Machine-learning estimates, not calculations

{"formula": "aluminum nitride", "case": "lithium–chromium defect pair (Li_{Al}–Cr_{i})", "xc": "ML-HSE06", "association energy (energy cost of separating the pair) for Li_{Al}′ + Cr_{i}•• → (Li_{Al}–Cr_{i})• [eV]": 3.08}
{"formula": "zinc(II) selenide", "case": "interstitial silicon diffusion, +4 charge state", "xc": "ML-predicted r2SCAN", "migration barrier [eV]": 1.84}